Al0.375Ga0.625As0.5625Sb0.4375/AlAs0.4375Sb0.5625 interface, (001) orientation, at the in-plane lattice constant of InP by ML-HSE06 with spin–orbit coupling (remark: this method failed a lab check) → conduction band offset ΔE_c (positive if lower in the first layer) 0.1 eV
BeB12H12 [P42/m, no. 84], boron on the beryllium site by ML-HSE06 (remark: further charges may be stable) → (0/-) level relative to the valence band maximum 4.8 eV
NaNbO3/LaSc0.75Y0.25O3 on AgNbO3(001) by an ML model of a dielectric-dependent hybrid with spin–orbit coupling (remark: this method failed a lab check) → conduction band offset ΔE_c (positive if lower in the first layer) 3.1 eV
V5O7 (vanadium oxide) [C2/m, no. 12] by ML-PBEsol → modulus of rigidity 92 GPa
Fm-3m NdS (100)/F-43m ZnTe (110) by ML-r²SCAN+rVV10 with HSE06 band edges (remark: this method failed a lab check; 4f levels left out) → barrier height Φ_Bn 0.9 eV
HfBa2Te3S [Immm, no. 71] by ML-r²SCAN+rVV10 → effective hole mass 0.5 m_0
Hf2Pa2Ti4NbB18 [P21/c] by ML-r2SCAN → enthalpy of formation -1.0 eV/atom
a-Al–Ba–O–N (41.4 at.% Al, 4.1 at.% Ba, 31.1 at.% O and 23.4 at.% N) by ML-r²SCAN with HSE06's shift (remark: a learned potential made the glass; this method failed a lab check) → predicted Tauc-plot optical bandgap 4.2 eV
Ga10Zn2Al3Mg4Ge5(10-12) [P3m1, no. 156] by ML-RPBE → ΔE_H (RPBE) -0.1 eV
ω-titanium, Cu in dilute solid solution by ML-r2SCAN → impurity solution energy relative to its pure element 0.4 eV
LaBaSbO5(014) [P212121, no. 19], from the bulk band edges by ML-r2SCAN → ionization potential 5.8 eV
Am3Sc7Zn6O21 (americium scandium zinc oxide) [P-1, no. 2] by ML-r2SCAN → effective hole mass 18 m_0
VGa7Bi7S24 (vanadium gallium bismuth sulfide) [P1, no. 1] by ML-r²SCAN+rVV10 (remark: without LO-TO splitting) → ω_max(Γ) 423 cm^-1
Sr in Ag at 850 K by ML-r2SCAN → grain boundary segregation free energy -0.8 eV
TaTc intermetallic [Pm-3m, no. 221], (110) facet by ML-r2SCAN → *OH adsorption energy ΔE from r2SCAN -1.8 eV
BaSr7Ca intermetallic [Cm, no. 8] by ML-r2SCAN → intraband plasma frequency 1.7 eV
a-BeSiSe (atomic ratio Be:Si:Se = 32:15:53) by ML-HSE06 (remark: a learned potential made the glass) → predicted E_g excluding tail states 3.1 eV
ZnS0.25Se0.75/Si0.9375Sn0.0625 on Si0.75Ge0.25(001) by ML-HSE06 with spin–orbit coupling (remark: this method failed a lab check) → conduction band offset ΔE_c (positive if lower in the first layer) -0.3 eV
amorphous SiO2/HfO2 interface modified by an oxide layer of 50 at.% Be and 50 at.% Nb on a cation basis by ML-r2SCAN (remark: a learned potential made the glass; this method failed a lab check; the HfO2 is largely crystalline) → change in threshold voltage -0.03 V
NbFeBaSrO6 [F-43m, no. 216] by ML-r²SCAN+U → average electron effective mass 2.0 m_0
amorphous Al63Si26Zr11 oxide by ML-r²SCAN+rVV10 (remark: a learned potential made the glass) → energy of formation from the elements -3.2 eV/atom
Ag (001) coating on orthorhombic perovskite-structured NaTaO3 (001) by ML-r²SCAN+rVV10 with HSE06 band edges → barrier height Φ_Bn 0.2 eV
Ni5TeO4 [I-4m2] by ML-HSE06 → enthalpy of formation -0.8 eV/atom
interface between Zr3Si2 and AlN (0001) by ML-r²SCAN with HSE06 band edges (remark: this method failed a lab check) → barrier height Φ_Bn 2.2 eV
Ti13Ca9Sr3K2O39 [P-1, no. 2], Ca–Sr antisite pair, charge: 0 by ML-r2SCAN → formation energy of a pair of neighbouring anti-site defects -0.1 eV
MgSe (magnesium selenide) [P-3m1, no. 164], (01-14) facet by ML-r²SCAN+rVV10 → ionization potential 5.7 eV
F-43m ZnTe (110)/P63/mmc C (0001) interface, fit 2 by ML-r²SCAN+rVV10 (remark: this method failed a lab check) → ideal work of separation (W_sep) 0.2 J/m^2
Ga4SnBiAs2 [Pmm2], (011) surface by ML-r2SCAN → surface energy γ 0.6 J/m^2
SbOCl3 [C2, no. 5] by ML-r²SCAN and r²SCAN+rVV10 → static dielectric constant 6.1
CaMg2Zn8 intermetallic [C2/m, no. 12] by ML-r2SCAN → predicted electronic band gap 0.0 eV
Nb2In2O7 (niobium indium oxide) [Pmm2, no. 25] by ML-r2SCAN → K_0 139 GPa
Ca0.5Pb0.5ZrO3/Ba0.5Ca0.5Zr0.75Ge0.25O3 interface, (001) orientation, at the in-plane lattice constant of Ba0.5Sr0.5Zr0.75Hf0.25O3 by an ML model of a dielectric-dependent hybrid with spin–orbit coupling (remark: this method failed a lab check) → conduction band offset ΔE_c (positive if lower in the first layer) 0.0 eV